Estimated by a model fitted to DFT

We ran ML-estimated r2SCAN+rVV10 on a ZnAl2O4(100) (Fd-3m)/MgS(100) (Fm-3m) junction and found that its ideal work of separation is 1.4 J m-2.

We ran ML-estimated r2SCAN+rVV10 on a TaSb2(10-1) (C2/m)/FeNi3(110) (Pm-3m) junction and found that its ideal work of separation is 2.72 J m-2.

When RuAl(110) on Y2Si2O7(110) (thortveitite structure) is calculated with ML-estimated r2SCAN+rVV10 (remark: this method failed a lab check: a work of adhesion's change between two substrates), the ideal work of separation is 1.15 J m-2.

We ran ML-estimated r2SCAN+rVV10 on P63/mmc TaS2(0001) on P42/mnm ZnF2(101) (remark: this method failed a lab check: work of separation) and found that its ideal work of separation is 0.28 J m-2.

When Fd-3m Ag2MoO4(110) on F-43m InSb(110) is calculated with ML-estimated r2SCAN+rVV10, the ideal work of separation is 0.79 J m-2.

When a Pd(111) (Fm-3m)/ZnSnAs2(110) (I-42d) junction is calculated with ML-estimated r2SCAN+rVV10 (remark: this method failed a lab check: work of separation), the ideal work of separation is 2.49 J m-2.

We ran ML-estimated r2SCAN+rVV10 on I4/mcm CoSn2(101) on P63/mmc Co(10-10) and found that its ideal work of separation is 2.81 J m-2.

We ran ML-estimated r2SCAN+rVV10 on a BaPd(010) (Cmcm)/Ba2HfS4(001) (I4/mmm) junction (remark: this method failed a lab check: work of separation) and found that its ideal work of separation is 0.6 J m-2.

When an YOF(01-12) (R-3m)/GeSe(100) (Pnma) junction is calculated with ML-estimated r2SCAN+rVV10, the ideal work of separation is 0.51 J m-2.

We ran ML-estimated r2SCAN+rVV10 on P42/mnm Ti2N(110) on I4/m Nb5Te4(110) and found that its ideal work of separation is 2.3 J m-2.

When a CaAg(010) (Cmcm)/Sn(100) (I4_1/amd) junction is calculated with ML-estimated r2SCAN+rVV10, the ideal work of separation is 1.39 J m-2.

We ran ML-estimated r2SCAN+rVV10 on I4/mmm Pt2Si(112) on I-42d CuGaSe2(103) (remark: this method failed a lab check: work of separation) and found that its ideal work of separation is 1.44 J m-2.

When Pm-3m CuAu3(111) on P63/mmc Ti(0001) is calculated with ML-estimated r2SCAN+rVV10, the ideal work of separation is 4.39 J m-2.

We ran ML-estimated r2SCAN+rVV10 on an AlAs(110) (F-43m)/SrCN2(01-12) (R-3m) junction and found that its ideal work of separation is 1.25 J m-2.

When Fm-3m LaMg3(111) on R-3m Bi(0001) is calculated with ML-estimated r2SCAN+rVV10, the ideal work of separation is 1.5 J m-2.

We ran ML-estimated r2SCAN+rVV10 on a ScPd3(100) (Pm-3m)/Nb2C(011) (Pnma) junction and found that its ideal work of separation is 3.19 J m-2.

When a NbC(100) (Fm-3m)/Ta2Se(001) (P4/nmm) junction is calculated with ML-estimated r2SCAN+rVV10, the ideal work of separation is 0.75 J m-2.

When a Zr(0001) (P6_3/mmc)/Nb2AlC(0001) (P6_3/mmc) junction is calculated with ML-estimated r2SCAN+rVV10, the ideal work of separation is 4.8 J m-2.

We ran ML-estimated r2SCAN+rVV10 on a ScNi2(111) (Fd-3m)/Ba5Nb4O15(0001) (P-3m1) junction (remark: this method failed a lab check: work of separation) and found that its ideal work of separation is 2.45 J m-2.

When a Mo2C(111) (Pbcn)/TaB(010) (Cmcm) junction is calculated with ML-estimated r2SCAN+rVV10, the ideal work of separation is 5.13 J m-2.

When an YSi2(10-11) (P6/mmm)/BaZnF4(110) (Cmc2_1) junction is calculated with ML-estimated r2SCAN+rVV10 (remark: this method failed a lab check: work of separation), the ideal work of separation is 0.97 J m-2.

We ran ML-estimated r2SCAN+rVV10 on an Au(110) (Fm-3m)/Zr(10-11) (P6_3/mmc) junction and found that its ideal work of separation is 4.08 J m-2.

We ran ML-estimated r2SCAN+rVV10 on a Ni3Se2(01-12) (R32)/ScB12(110) (Fm-3m) junction and found that its ideal work of separation is 1.59 J m-2.

We ran ML-estimated r2SCAN+rVV10 on Fm-3m TaC(100) on Cmcm Pd3S(111) and found that its ideal work of separation is 2.79 J m-2.

When Al(001) in contact with PbF2(110) is calculated with ML-estimated r2SCAN+rVV10 (remark: this method failed a lab check: a work of adhesion's change between two substrates), the ideal work of separation is 0.84 J m-2.

When a Ni3N(0001) (P6_322)/HfMo2(100) (Fd-3m) junction is calculated with ML-estimated r2SCAN+rVV10, the ideal work of separation is 5.21 J m-2.

We ran ML-estimated r2SCAN+rVV10 on a Sr(0001) (P6_3/mmc)/Si3N4(10-10) (P6_3/m) junction (remark: this method failed a lab check: work of separation) and found that its ideal work of separation is 2.5 J m-2.

When a ZnTe(110) (F-43m)/CaSnO3(01-12) (R-3) junction is calculated with ML-estimated r2SCAN+rVV10, the ideal work of separation is 0.52 J m-2.

When a ZnSiO3(110) (C2/c)/CuInS2(101) (I-42d) junction is calculated with ML-estimated r2SCAN+rVV10, the ideal work of separation is 0.9 J m-2.

When a TaS2(0001) (P6_3/mmc)/LaPd3(100) (Pm-3m) junction is calculated with ML-estimated r2SCAN+rVV10, the ideal work of separation is 2.09 J m-2.

We ran ML-estimated r2SCAN+rVV10 on a Ba2Bi2O5(100) (P2_1/c)/Cu2CdSiS4(010) (Pmn2_1) junction and found that its ideal work of separation is 0.61 J m-2.

When a LiGa(100) (Fd-3m)/DyNiSb(100) (F-43m) junction is calculated with ML-estimated r2SCAN+rVV10 (remark: this method failed a lab check: work of separation), the ideal work of separation is 1.96 J m-2.